Learned estimates of DFT results (not first-principles results):

- FeNiAs6 [No. 12], Ni_Fe + Fe_Ni antisite pair, charge: 0: ML-r²SCAN defect formation energy E_form of a closely spaced antisite pair 0.8 eV